Machine-learning estimates, not calculations

## cubic sodium bromide (100)/monoclinic titanium trisulfide (001) junction
ML-r2SCAN+rVV10 results
work of separation: 0.22 J/m²

## Cu3Au (111)/V-terminated trivanadium silicide (001) (A15 structure) stack
ML-r2SCAN+rVV10 results
remark: this method has passed no lab check, and failed one on pairs that react
work of separation: 3.73 J/m²